Estimates from a network trained on simulations.

Within ML-r2SCAN meta-GGA, Au3Be on amorphous Al2O3 with 4.5 O/nm² between them (remark: a learned potential made the glass) is found to have an ideal work of separation with unrelaxed surfaces of 3.35 J m-2.